Machine-learning estimates, not calculations

According to ML-predicted r2SCAN+rVV10, rhombohedral NiTiO3(10-11) with a cubic BaTe(100) overlayer has an ideal work of separation of 0.93 J m⁻².